Machine-learning estimates, not calculations

Task: estimate the ML-estimated r2SCAN meta-GGA result for vacancy-mediated yttrium diffusion on the titanium sublattice in rutile TiO2 [P42/mnm, #136] (-5 charge state).
Answer: migration barrier 1.99 eV

Task: estimate the surrogate HSE06 hybrid DFT result for Ti_{i} migration in zinc blende BAs [F-43m, #216] (+4 charge state).
Answer: migration barrier 2.89 eV

Task: estimate the estimated HSE06 hybrid DFT result for vanadium on the silicon site neighboring sulfur on the carbon site in 3C-SiC [F-43m, #216] (remark: shallow levels aren't counted).
Answer: (+1/+2) defect level above the top of the valence band 0.91 eV

Task: estimate the estimated HSE06 hybrid DFT result for a carbon–germanium defect pair (C_{i}–Ge_{In}) in bixbyite In2O3.
Answer: pair binding energy for (Ge_{In}–C_{i}) (q = +1) formed from Ge_{In} (q = +1) + C_{i} (q = 0) (energy cost of separating the pair) 0.96 eV

Q: What does surrogate HSE06 hybrid DFT give for a strontium–potassium defect pair (Sr_{Hf}–K_{Hf}) in monoclinic HfO2?
A: The pair binding energy for Fermi level at the host's own trapped hole's level (energy cost of separating the pair) is 0.01 eV.

Task: estimate the surrogate HSE06 hybrid DFT result for an yttrium–germanium defect pair (Y_{Zr}–Ge_{Zr}) in monoclinic ZrHfO4 [Pc, #7] (alloy in an ordered configuration).
Answer: pair binding energy for (Ge_{Zr}–Y_{Zr}) (q = -1) formed from Ge_{Zr} (q = 0) + Y_{Zr} (q = -1) (energy cost of separating the pair) 0.19 eV

Q: What does estimated HSE06 hybrid DFT give for a chlorine–hydrogen defect pair (Cl_{i}–H_{Si}) in diamond cubic Si (remark: shallow levels aren't counted)?
A: The (−1/0) defect level above the top of the valence band is 1.08 eV.

Task: estimate the ML-estimated HSE06 hybrid DFT result for B on Sn's site next to Ta on Sn's site in rutile SnO2 [P42/mnm].
Answer: pair binding energy for Fermi energy at mid-gap (energy cost of separating the pair) 0.7 eV

Task: estimate the ML-HSE06 hybrid DFT result for a titanium–iron defect pair (Ti_{Al}–Fe_{Al}) in α-Al2O3 [R-3c, #167].
Answer: pair binding energy for (Fe_{Al}–Ti_{Al}) (q = -2) formed from Fe_{Al} (q = -1) + Ti_{Al} (q = -1) (energy cost of separating the pair) -0.17 eV

Task: estimate the ML-predicted HSE06 hybrid DFT result for an yttrium–carbon defect pair (Y_{Mg}–C_{O}) in rock salt MgO.
Answer: pair binding energy for (C_{O}–Y_{Mg}) (q = 0) formed from C_{O} (q = -1) + Y_{Mg} (q = +1) (energy cost of separating the pair) 0.93 eV

Task: estimate the surrogate HSE06 hybrid DFT result for a zinc–gallium defect pair (Zn_{Ge}–Ga_{Ge}) in diamond-cubic Ge.
Answer: pair binding energy for neutral pair from neutral constituents (energy cost of separating the pair) -0.11 eV

Q: What does estimated HSE06 hybrid DFT give for a vacancy–rhenium defect pair (V_{Zn}–Re_{Zn}) in wurtzite ZnO [P63mc, #186]?
A: The pair binding energy for (Re_{Zn}–V_{Zn}) (q = +1) formed from Re_{Zn} (q = +3) + V_{Zn} (q = -2) (energy cost of separating the pair) is 3.03 eV.

Task: estimate the ML-HSE06 hybrid DFT result for a manganese–tellurium defect pair (Mn_{i}–Te_{Sb}) in zinc blende GaSb (remark: shallow levels aren't counted).
Answer: (+1/+2) defect level above the top of the valence band 0.25 eV

Q: What does ML-r2SCAN meta-GGA give for vacancy-mediated cadmium diffusion on the gallium sublattice in β-Ga2O3 [C2/m, #12] (-4 charge state)?
A: The migration barrier is 2.06 eV.

Q: What does surrogate HSE06 hybrid DFT give for an oxygen–arsenic defect pair (O_{i}–As_{W}) in 2H-WSe2?
A: The pair binding energy for (As_{W}–O_{i}) (q = +1) formed from As_{W} (q = +1) + O_{i} (q = 0) (energy cost of separating the pair) is 0.22 eV.

Q: What does ML-estimated HSE06 hybrid DFT give for a silicon–niobium defect pair (Si_{Be}–Nb_{Be}) in wurtzite BeO [P63mc, #186]?
A: The pair binding energy for (Nb_{Be}–Si_{Be}) (q = +1) formed from Nb_{Be} (q = +1) + Si_{Be} (q = 0) (energy cost of separating the pair) is 1.18 eV.